Surrogate-model predictions

2H-MoS2 (space group P6_3/mmc, #194), Cr–Na complex (Cr_i–Na_i) / ML-predicted HSE06 (remark: shallow levels aren't counted) / transition level above valence band (+3/+2) 0.39 eV